NdRu₂B₂ [Fddd] / ML-r2SCAN / average interband dielectric loss factor ε″ over the 800–2500 nm band 24.0
Mn2Pd9Ge [P4/mmm] / ML-r2SCAN / lightness (L*) 82.2
BaMgZr₄Sc₃Ag₃ [R-3m] / ML-r2SCAN / hydrostatic bulk modulus 60 GPa
LiBaInF₆ [P-31c] / ML-r2SCAN / VB1–VB2 splitting 0.000 eV
Ag5Zn2Sn [Immm] / ML-r2SCAN / average interband dielectric loss factor ε″ over the 800–2500 nm band 47.1
ε-GaSe(0001)/La₂SiO₅(100) / ML-r²SCAN+rVV10 / d_min (film–substrate) 3.18 Å
GaAs₁₋ₓPₓ (x = 0.1875)/Al₀.₀₆₂₅Ga₀.₉₃₇₅P₀.₉₃₇₅Sb₀.₀₆₂₅ heterojunction, coherently strained to (110)-oriented GaAs / ML-HSE06 + spin-orbit coupling / predicted bandgap of GaAs₀.₈₁₂₅P₀.₁₈₇₅ 1.42 eV
Tm₂Hf₃Nb₆InGaO₂₇ [R3] / ML-r2SCAN / RI 2.23
Y3Zr3Sn2Ir4 [Pmc21] / ML-r2SCAN / rms Fermi velocity ⟨v_F²⟩^(1/2) 2.49 ×10⁵ m/s
Ca₆ZrS₈ [Fm-3m] / ML-r²SCAN+rVV10 / predicted smallest direct gap 2.59 eV
LiIn₂V₃F₁₂ [R-3m] / ML-r²SCAN+U / ab-plane hole mass 5.1 m₀
CaLaAgS₃ [Cmcm] / ML-r2SCAN / electronic band gap at the r2SCAN level without SOC 2.22 eV
V₅GaB₂ [I4/mcm], neutral B vacancy (Vac_B), in the boron-rich limit / ML-r2SCAN / change in total magnetic moment 0.00 Bohr magnetons
V₄Ga₂N [I4₁/amd] / ML-r²SCAN+rVV10 / magnetisation μ0M 0.005 T
NbPd₃(112)/TaON(100) / ML-r²SCAN+rVV10 / interface dipole (ID) -0.28 eV
Ba₃Sn₂N₂ [Cmmm] / ML-r2SCAN / formation energy with SOC -0.67 eV/atom
MgZn7Se8 [F-43m] / ML-r2SCAN / VB1–VB2 splitting 0.000 eV
Mg₂AlRe₂Pd₁₂W [R3] / ML-r2SCAN / elastic modulus c12 149 GPa
HfGe₂(010) contact to Bi₂GeO₅(100) / ML-r²SCAN+rVV10 with HSE06 band edges (remark: this method failed a lab check) / EF − Ev at the interface 2.80 eV
Pt₅Cu₂Si [Pbam] / ML-r2SCAN / reflectance at a wavelength of 550 nm 61.5 %
AcTlIn₄Hg₂Te₆Se₄ [P-1] / ML-r²SCAN+rVV10 shifted to the HSE06 gap / refractive index at a wavelength of 589 nm 3.44
Ca₂Se₃O₈ [Cm] / ML-r²SCAN+U / frequency of the most intense IR-active phonon 677 cm-1
TaAs₂(10-1)/ZnWO₄(010) / ML-r²SCAN+rVV10 / interface dipole (ID) 0.35 eV
WInSn [P2₁/c] / ML-r2SCAN / net magnetic moment μ 0.000 μ_B/atom
ScRbZrSn [F-43m] / ML-r2SCAN / Im ε_inter at ħω = 1 eV 22.8
CoTiTa₂O₈ [Fdd2] / ML-r²SCAN+U shifted to the HSE06 gap / predicted absorption onset relative to the band gap 0.170 eV
Er₃O₈Sb₄ [Fm-3m] / ML-r2SCAN / electronic density of states at the Fermi level N(EF) 0.109 per eV per atom
P42/mnm GeO2(110) on Pca21 ZrO2(100) / ML-r²SCAN+rVV10 / d_min (film–substrate) 1.84 Å
GaAs/Hg0.3125Zn0.375Mg0.3125S0.6875Se0.3125 on GaAs(001) / ML-HSE06 + spin-orbit coupling / predicted bandgap of Hg₀.₃₁₂₅Zn₀.₃₇₅Mg₀.₃₁₂₅S₀.₆₈₇₅Se₀.₃₁₂₅ 2.02 eV
Dy₂NdSnO₆ [P2₁/c] / ML-r²SCAN, of the electrons alone, at long wavelengths / RI 2.15
Gd2GeAl2O8 [Pbcn], at 300 K / ML-r2SCAN / lattice contribution to the thermal conductivity 5.9 W/(m K)
CuC₈ [Fddd] / ML-r2SCAN / average interband dielectric loss factor ε″ over the 800–2500 nm band 13.1